Learned estimates of DFT results for materials that may not exist.

With ML-r²SCAN with HSE06 band edges, we obtain for vanadium at the Nb position in BaNbSbO6 [P-31c, #163] (in the growth that favours it most) (remark: further charges may be stable) an E_form (EF at midgap) of 0.36 eV. Calculations on a C antisite on the Cl site (CCl) in Hf2(CCl2)Cl2 [P-3m1, #164] with an ML model of the study of a defect (r²SCAN, against HSE06's band edges, with one trapped carrier's self-interaction removed) (remark: further charges may be stable) yield a defect formation energy for a midgap Fermi level, minimized over the allowed atomic chemical potentials of 2.67 eV.